Estimated by a model fitted to DFT

With estimated HSE06, we obtain for the complex formed by a Cu atom occupying a Zn lattice site and a Cu atom occupying a Zn lattice site in wurtzite ZnO (P6_3mc) (remark: shallow levels aren't counted) a (0/1-) defect level above the top of the valence band of 2.5 eV.

With surrogate HSE06, we obtain for the complex formed by a Nb atom occupying a Ti lattice site and a K atom occupying a Ti lattice site in anatase TiO2 (I4_1/amd) (remark: shallow levels aren't counted) a (0/2-) defect level above the top of the valence band of 1.65 eV.

Calculations on the complex formed by an O atom occupying a F lattice site and a B atom occupying a Ca lattice site in fluorite CaF2 with ML-HSE06 (remark: shallow levels aren't counted) yield a (0/2-) defect level above the top of the valence band of 8.26 eV.

Calculations on the complex formed by a Ge atom occupying a Ga lattice site and a Cl atom occupying a N lattice site in wurtzite GaN (P6_3mc) with surrogate HSE06 (remark: shallow levels aren't counted) yield a (3+/1+) defect level above the top of the valence band of 2.09 eV.

With ML-HSE06, we obtain for the complex formed by a Sn atom occupying a Si lattice site and an Ag atom occupying a Si lattice site in β-Si3N4 (remark: shallow levels aren't counted) a (3-/5-) defect level above the top of the valence band of 5.16 eV.

Calculations on the complex formed by a Se atom occupying an O lattice site and a S atom occupying an O lattice site in m-ZrO2 with ML-HSE06 (remark: shallow levels aren't counted) yield a (0/1-) defect level above the top of the valence band of 5.1 eV.

Calculations on the complex formed by a Si atom occupying an Y lattice site and a C atom occupying an Y lattice site in cubic Y2O3 with estimated HSE06 (remark: shallow levels aren't counted) yield a (2+/0) defect level above the top of the valence band of 3.8 eV.

With ML-estimated HSE06, we obtain for F on O's site next to Nb on Si's site in alpha-quartz SiO2 (P3221) (remark: shallow levels aren't counted) a (1+/0) defect level above the top of the valence band of 4.1 eV.

With ML-predicted HSE06, we obtain for Ag on Ge's site next to Ga on Ge's site in rutile GeO2 (P42/mnm) (remark: shallow levels aren't counted) a (1+/0) defect level above the top of the valence band of 0.15 eV.

Calculations on the complex formed by a Li atom occupying an Al lattice site and a La atom occupying an Al lattice site in α-Al2O3 with ML-estimated HSE06 (remark: shallow levels aren't counted) yield a (1+/0) defect level above the top of the valence band of 0.96 eV.

With estimated HSE06, we obtain for the complex formed by substitutional Ga and substitutional B in Si-I (remark: shallow levels aren't counted) a (1-/2-) defect level above the top of the valence band of 0.44 eV.

With surrogate HSE06, we obtain for the complex formed by a Na atom occupying a Si lattice site and a Fe atom occupying a Hf lattice site in HfSiO4 (I4_1/amd) (remark: shallow levels aren't counted) a (3-/4-) defect level above the top of the valence band of 3.39 eV.

Calculations on the complex formed by a Ga-site vacancy and a Li atom occupying a Ga lattice site in monoclinic Ga2O3 with surrogate HSE06 (remark: shallow levels aren't counted) yield a (1-/2-) defect level above the top of the valence band of 2.06 eV.

Calculations on the complex formed by a Ge atom occupying a Si lattice site and a F atom occupying a Si lattice site in 4H-SiC with surrogate HSE06 (remark: shallow levels aren't counted) yield a (3+/2+) defect level above the top of the valence band of 0.33 eV.

With ML-predicted HSE06, we obtain for La on Zn's site next to W on Zn's site in zinc-blende ZnSe (F-43m) (remark: shallow levels aren't counted) a (1+/0) defect level above the top of the valence band of 2.05 eV.

Calculations on the complex formed by a Mg atom occupying a La lattice site and a B atom occupying a La lattice site in rhombohedral LaAlO3 (R-3c) with estimated HSE06 (remark: shallow levels aren't counted) yield a (3+/2+) defect level above the top of the valence band of 0.29 eV.

Calculations on the complex formed by the K interstitial and a Fe atom occupying a B lattice site in BN (F-43m) with estimated HSE06 (remark: shallow levels aren't counted) yield a (0/1-) defect level above the top of the valence band of 5.75 eV.

With surrogate HSE06, we obtain for Be on Hf's site next to Nb on Hf's site in monoclinic HfO2 (P21/c) (remark: shallow levels aren't counted) a (1+/1-) defect level above the top of the valence band of 1.19 eV.

Calculations on the complex formed by substitutional Si and substitutional N in cubic diamond (C) with ML-HSE06 (remark: shallow levels aren't counted) yield a (0/1-) defect level above the top of the valence band of 4.3 eV.

Calculations on the complex formed by a Mn atom occupying a Zn lattice site and a Li atom occupying a Zn lattice site in InGaZnO4 (P2/m) (an ordered alloy) with estimated HSE06 (remark: shallow levels aren't counted) yield a (2+/1+) defect level above the top of the valence band of 0.45 eV.

With surrogate HSE06, we obtain for Mg on Hf's site next to a vacancy of Zr in HfZrO4 (Pc) (an ordered alloy) (remark: shallow levels aren't counted) a (4-/6-) defect level above the top of the valence band of 2.38 eV.

With ML-predicted HSE06, we obtain for the complex formed by substitutional Sr and substitutional N in α-Ge (remark: shallow levels aren't counted) a (0/1-) defect level above the top of the valence band of 0.26 eV.

Calculations on the complex formed by a P atom occupying a N lattice site and a Li atom occupying an Al lattice site in wurtzite AlN (P6_3mc) with ML-estimated HSE06 (remark: shallow levels aren't counted) yield a (0/1-) defect level above the top of the valence band of 2.2 eV.

With ML-HSE06, we obtain for the complex formed by a F atom occupying an As lattice site and a C atom occupying an As lattice site in zinc-blende GaAs (remark: shallow levels aren't counted) a (0/1-) defect level above the top of the valence band of 0.96 eV.

With ML-estimated HSE06, we obtain for the complex formed by the Ni interstitial and a Mg antisite on the O site in B1 MgO (remark: shallow levels aren't counted) a (3+/2+) defect level above the top of the valence band of 2.84 eV.

With surrogate HSE06, we obtain for Li on W's site next to interstitial Be in 2H-WS2 (P63/mmc) (remark: shallow levels aren't counted) a (0/1-) defect level above the top of the valence band of 0.39 eV.

With estimated HSE06, we obtain for C on O's site next to La on Si's site in ZrSiO4 (I41/amd) (remark: shallow levels aren't counted) a (5+/3+) defect level above the top of the valence band of 2.32 eV.

With estimated HSE06, we obtain for P on O's site next to Si on La's site in hexagonal La2O3 (P-3m1) (remark: shallow levels aren't counted) a (8+/6+) defect level above the top of the valence band of 1.26 eV.

With ML-HSE06, we obtain for O on N's site next to interstitial Li in Si2N2O (Cmc21) (remark: shallow levels aren't counted) a (0/2-) defect level above the top of the valence band of 5.26 eV.